Surrogate-model predictions

bixbyite indium oxide (Ia-3), Ni_i diffusion, q=+3 by estimated DFT-r2SCAN => migration barrier 1.1 eV
orthorhombic nickel monosilicide (Pnma), diffusion of nickel-site bismuth via nickel vacancies by ML-predicted DFT-r2SCAN => migration barrier 2.59 eV
CdTe (F-43m), Mn migration by the interstitial mechanism, zinc-blende, charge +1 by ML-predicted DFT-HSE06 => migration barrier 0.46 eV
WSe2 (P63/mmc), S migration by the interstitial mechanism, bulk 2H, charge +1 by ML-DFT-HSE06 => migration barrier 1.14 eV